Surrogate-model predictions for known or invented materials (not first-principles results).

ML-r2SCAN+rVV10 with HSE06 band edges gives a P self-interstitial in ordered In0.75Ga0.25P (I-42m) (remark: further charges may be stable) a trap level Et − Ev (0/−1) of 1.27 eV. ML-r2SCAN gives Mg2CoSc3Y3 (P-62m) a bulk modulus of 49.7 GPa. ML-r2SCAN gives amorphous Sb59Ge28Hf13 oxide (remark: a learned potential made the glass) a static relative permittivity of 13.3. ML-r2SCAN predicts that MoCa3O5 (P-1) has a formation energy from the elements of -2.84 eV per atom.